Machine-learning estimates, not calculations

orthorhombic Cu3Sn(021) on a tetragonal PdHg(110) substrate by surrogate r2SCAN+rVV10 -> ideal work of separation (W_sep) 1.99 J m-2
fcc Pd(111) on an orthorhombic InS(010) substrate by surrogate r2SCAN+rVV10 (remark: this method failed a lab check: work of separation) -> ideal work of separation (W_sep) 2.29 J m-2
cubic TiRu(111) on a C15 HfMo2(110) substrate by surrogate r2SCAN+rVV10 -> ideal work of separation (W_sep) 5.31 J m-2
hexagonal Hf5Al3N(10-10) on a tetragonal Mo2B(001) substrate by surrogate r2SCAN+rVV10 -> ideal work of separation (W_sep) 4.4 J m-2
monoclinic NbTe2(10-1) on a trigonal CaMg2Bi2(10-11) substrate by surrogate r2SCAN+rVV10 (remark: this method failed a lab check: work of separation) -> ideal work of separation (W_sep) 0.32 J m-2
bcc Li(100) on a hexagonal Ti(10-11) substrate by surrogate r2SCAN+rVV10 -> ideal work of separation (W_sep) 1.76 J m-2
rhombohedral PtTe(0001) on a cubic CeO2(111) substrate by surrogate r2SCAN+rVV10 (remark: this method failed a lab check: work of separation) -> ideal work of separation (W_sep) 0.59 J m-2
cubic YPt3(100) on an orthorhombic NbB(010) substrate by surrogate r2SCAN+rVV10 -> ideal work of separation (W_sep) 5.32 J m-2